These calculated values have been blurred a little, so none is exact.

Estimated transition level below conduction band (+1/0) for a Ga–Mn defect pair (Ga$_{i}$–Mn$_{Ga}$) in GaN (remark: Mn_Ga–Ga_i(+1) has rearranged away from the named sites; Mn_Ga–Ga_i(0) has rearranged away from the named sites; at or just beyond a band edge in HSE06) (approximate HSE06): -0.63 eV.
This section concerns Sb diffusing interstitially in orthorhombic YF$_{3}$ (Pnma, No. 62, charge state -1) (remark: The r2SCAN search in 64 sites also met a path whose top is at only about 0.5 eV; The lowest form's or the saddle's largest moves, in the smaller cell and then in HSE06, add up to over 0.8 Å, so HSE06's value is less sure), whose upper bound on the migration barrier (in all three dimensions) in approximate r2SCAN is about 0.43 eV.
If you need the metastable transition level below conduction band (-2/-3) for an O–O defect pair (O$_{i}$–O$_{i}$) in polar orthorhombic HfO$_{2}$ (Pca2$_{1}$, No. 29), approximate HSE06 gives about 3.51 eV.
Going by approximate HSE06, the metastable transition level below conduction band (+1/0) for a Ga–F defect pair (Ga$_{Al}$–F$_{O}$) in corundum (Al$_{2}$O$_{3}$) should be about 1.49 eV.
With approximate r²SCAN+rVV10 with HSE06 band edges, the hole barrier for the palladium(100)–1L phosphorene interface (remark: this method failed a lab check: a barrier's change between two contacts, against spectra) is about 1.12 eV.
The short answer is that the approximate HSE06 binding energy (positive if they attract) (between neutral defects) for Ca on La's site next to a vacancy of Al in rhombohedral LaAlO3 (R-3c) (remark: the host may rearrange around Ca_La–v_Al(0)) is 2.0 eV.
Estimated hole barrier for P63/mmc Cr2AlC(0001) on Im-3 IrAs3(110) (remark: this method failed a lab check: a barrier's change between two metals on one substrate) (approximate r²SCAN+rVV10 with HSE06 band edges): about -0.23 eV.
The approximate PBE0 value of the transition level above valence band (-1/-2) for a N–B defect pair (N$_{O}$–B$_{Si}$) in alpha-quartz SiO$_{2}$ is about 5.8 eV.
For an O–N defect pair (O$_{i}$–N$_{Si}$) in Si, the approximate r2SCAN transition level above valence band (0/-1) is about 0.50 eV.
With the approximate HSE06 functional, the energy relative to the main interface site (as an interstitial, in the interior of InP) for In$_{0.5}$Al$_{0.5}$As on InP(001) with Cl incorporated interstitially at the interface (1.43×10¹⁴ cm⁻²) (remark: a nearly equal site gives another shift) works out to about 0.7 eV.
Our approximate r2SCAN estimate of the top of the highest hop in which the guest moves for Pd migration by the vacancy mechanism in Ta (Im-3m, bcc, on Ta's site, paired with a vacancy of Ta) is 1.03 eV.
If you need the migration barrier (in all three dimensions) for Co migration by the interstitial mechanism in GaSb (F-43m, zinc-blende, charge +1, unpaired electrons: 2) (remark: The search reached its limit of time before it had tried every likely hop, so a lower path is likelier than usual), approximate r2SCAN gives about 0.10 eV.
